tantalum dioxide (110) on hexagonal boron nitride (0001) was studied in ML-r2SCAN+rVV10 with HSE06 band edges (remark: this method failed a lab check), where its electron barrier equals 2.9 eV.

Ag6SeS2 in C2/m (temperature: 300) was studied in ML-r2SCAN+rVV10, where its mean lattice thermal conductivity with one isotope of each element at 300 K by the Boltzmann equation in r2SCAN equals 0.5 W/(m K).

Within ML-r2SCAN with HSE06 band edges, the tantalum monoboride/indium phosphide (100) metal-semiconductor junction (remark: this method failed a lab check) is found to have an electron barrier of 0.4 eV.

MgV4S8F4 in P1, triclinic was studied in ML-r2SCAN+U, where its bulk modulus equals 28 GPa.

NiFe2Cl6 in P2/m, monoclinic was studied in ML-r2SCAN+U+rVV10, where its energy of formation equals -1.1 eV/atom.

Within ML-HSE06+D3, AgCrHfS4 in P2, monoclinic is found to have a predicted band gap of 1.8 eV.

Y_Th in Ce3Th5Ti2Te5N10 in I-4m2, tetragonal was studied in ML-DD-RSH-CAM (remark: further charges may be stable), where its transition level above valence band (0/-1) equals 0.0 eV.

Within ML-r2SCAN+U, MgV5O10 in Immm, orthorhombic is found to have a predicted band gap of 0.1 eV.

Within ML-r2SCAN+rVV10, a TiIr3(110)/potassium iodide (100) junction, coincidence cell 2 (remark: this method failed a lab check) is found to have a work of separation of 0.9 J/m².

the niobium nitride/c-BN(001) metal-semiconductor junction was studied in ML-r2SCAN with HSE06 band edges (remark: this method failed a lab check), where its electron barrier equals 3.7 eV.

CsSc3W2O6F10 in C2, monoclinic was studied in ML-r2SCAN+rVV10 (remark: without LO-TO splitting), where its top optical phonon equals 945 cm-1.

Within ML-DFT (r2SCAN), a neutral Al vacancy in La3Al7GeB in I-42m (Al-rich) is found to have a defect formation energy of 0.8 eV.

VRhO4 in Cm was studied in ML-DFT (r2SCAN), where its hole mass equals 2.3 m_e.

PdNiF5 in C2/c, monoclinic was studied in ML-r2SCAN+U, where its hole mass equals 1.8 m_e.

Ca4Zn24Ni10Pd7Pt2 in Imm2 was studied in ML-DFT (r2SCAN), where its plasma frequency equals 3.7 eV.

Within ML-DFT (r2SCAN), MgGa3 in Pmm2, orthorhombic is found to have an energy of formation of 0.0 eV/atom.

Within ML-hybrid DFT (HSE06), Zr2Ta2Ga4O15 in Aea2, orthorhombic is found to have a predicted band gap of 4.8 eV.

Within ML-r2SCAN on a learned potential's paths, platinum diffusion via vacancies in Pd8Pt2In in P31m, trigonal (path: the easiest) is found to have a migration barrier of 1.6 eV.

N on S's site in Ca3In2S6 in C2/c was studied in ML-hybrid DFT (HSE06) (remark: further charges may be stable), where its transition level above valence band (0/-1) equals 0.9 eV.

Within ML-hybrid DFT (HSE06), Sr2Mn5Cr2PO12 in I4/mcm, tetragonal is found to have an electronic permittivity of 4.0.

Within ML-r2SCAN+rVV10, BeClIn in Pnma, orthorhombic is found to have an energy of formation of -0.6 eV/atom.

amorphous Ba55Si40La5 oxide was studied in ML-DFT (r2SCAN) (remark: a learned potential made the glass), where its static dielectric constant equals 12.

Zr on Zn's site in CaZnOSe in Pnma was studied in ML-hybrid DFT (HSE06) (remark: further charges may be stable), where its transition level above valence band (+1/0) equals 3.0 eV.

AlGeAsO6 in P42nm, tetragonal was studied in ML-DFT (r2SCAN), where its electronic permittivity by r2SCAN equals 3.8.

Within ML-r2SCAN with HSE06 band edges, Ag_Ca in clinopyroxene CaMgGe2O6 (remark: further charges may be stable) is found to have a transition level above valence band (0/-1) of 2.5 eV.

Ba5MgZn4 in P4/mmm, tetragonal was studied in ML-DFT (r2SCAN), where its energy of formation equals -0.1 eV/atom.

The (310) face of ZnBe4Te5 in Cmc21, orthorhombic was studied in ML-r2SCAN+rVV10, where its ionization energy equals 5.6 eV.

amorphous Ca68H32 (mass density 2.133 g cm⁻³) was studied in ML-r2SCAN+rVV10 (remark: a learned potential made the glass), where its Young's modulus equals 31 GPa.

ClF5 (chlorine(V) fluoride) in Pnma, orthorhombic was studied in ML-DFT (r2SCAN), where its shear modulus equals 4.1 GPa.

The (01-15) face of Fe5IrSi2 in R3m, rhombohedral was studied in ML-DFT (r2SCAN), where its adsorption energy of OOH by r2SCAN equals 2.6 eV.

vanadium in titanium at 700 K was studied in ML-DFT (r2SCAN), where its free energy of segregation to grain boundaries equals -0.2 eV.

the largely disordered WBe–amorphous hafnium oxide interface was studied in ML-DFT (r2SCAN) (remark: a learned potential made the glass; this method failed a lab check), where its effective work function equals 3.9 eV.